## interface of InPSb (43.75% Sb) with InAlSb (12.5% In) grown on GaSb(001)
ML-HSE06 + SOC results
remark: this method failed a lab check
valence band offset of InP0.5625Sb0.4375 with respect to In0.125Al0.875Sb: -0.08 eV

## interface of AlGaSb (6.25% Al) with InPSb (50% Sb) grown on AlAs0.125Sb0.875(001)
ML-HSE06 + SOC results
remark: this method failed a lab check
conduction band offset of InP0.5Sb0.5 with respect to Al0.0625Ga0.9375Sb: -0.42 eV

## Ba4SrZnW2O12(40-41) surface [R-3]
an ML model of the study of adsorption in HSE06 (starting from r2SCAN's structures) results
CO adsorption energy (HSE06): -0.58 eV

## glassy SiAsSbTe (atomic ratio Si:As:Sb:Te = 29:15:26:30)
ML-r2SCAN+rVV10 results
remark: a learned potential made the glass
mass density (ρ): 4.91 g/cm^3

## Ca0.5Pb0.5HfO3/PbZrO3 on KNbO3(001)
an ML model of a dielectric-dependent hybrid + SOC results
remark: this method failed a lab check
valence band offset of Ca0.5Pb0.5HfO3 with respect to PbZrO3: 0.30 eV

## H5YO4 [Immm]
ML-r2SCAN results
bulk modulus B0: 64 GPa

## Ge(110) covered by CrPt3
ML-r2SCAN with HSE06 band edges results
remark: this method failed a lab check
n-type barrier height: 0.64 eV

## BeTe(001) covered by Rh2Si
ML-r2SCAN results
interface energy per unit area: 1.23 J m⁻²

## tetragonal Ca4As2O(101) with an orthorhombic Sb2S3(100) overlayer
ML-r2SCAN+rVV10 results
remark: this method failed a lab check
interfacial work of separation: 0.86 J m⁻²

## Li4ZnTeO6 [R-3]
ML-r2SCAN results
effective hole mass: 3.6 m_0

## glassy Hf–Al–O–N (20.8 at.% Hf, 20.8 at.% Al, 29.2 at.% O and 29.2 at.% N)
ML-r2SCAN+rVV10 results
remark: a learned potential made the glass
mass density (ρ): 7.12 g/cm^3

## Y3Al3AgAu2 [P-62m]
ML-r2SCAN results
bulk modulus B0: 94 GPa

## KTa3S3O3 [P-62m]
ML-r2SCAN results
plasma frequency: 2.15 eV

## CdZnBe2O4 [Pc]
ML-r2SCAN results
electron effective mass: 0.37 m_0

## MgTe6O13 [R-3], (11-20) surface
ML-r2SCAN results
ionization potential: 6.01 eV

## Mn2In2BGe [Pmc21]
ML-r2SCAN results
predicted electronic band gap: 0.00 eV

## H2IrPt4Au [P4], point defect V_Au^×, under gold-rich conditions
ML-r2SCAN results
ΔEf: 0.48 eV

## Mg5SeS4 [I4/mmm], point defect F_S
ML-r2SCAN with HSE06 band edges results
remark: further charges may be stable
donor level (+1/0) above Ev: 3.44 eV

## Ru(0001) on Sn-terminated Ti2SnC(0001)
ML-r2SCAN+rVV10 results
remark: this method failed a lab check
interfacial work of separation: 3.60 J m⁻²

## Tl5Fe8S10 [I4/m], point defect Cl_S
ML-r2SCAN+rVV10 with HSE06 band edges results
remark: further charges may be stable
acceptor level (0/-1) above Ev: 1.15 eV

## MnCoSi(201) surface [Pnma]
ML-r2SCAN results
work function φ: 4.42 eV

## Sr4Ni3C5 [C2/m]
ML-r2SCAN results
electron-phonon resistivity at 300 K: 74 μΩ·cm

## Sc17Al6O33(BO3) [P1]
ML-r2SCAN results
ΔHf: -3.65 eV per atom

## gehlenite C2AS(102) surface, from the bulk band edges
ML-r2SCAN results
ionization potential: 6.83 eV